P4/mbm YB4(100) on Pnma CaH2(001)
functional: ML-r2SCAN+rVV10 with HSE06 band edges
remark: this method failed a lab check
n-type Schottky barrier: 1.5 eV